| Crystal | Space group | Theory | Effective mass of holes [mₑ] |
|---|---|---|---|
| CdTl$_{2}$RbCl$_{5}$ | I4/mcm | ML-r2SCAN+rVV10 | 1.22 |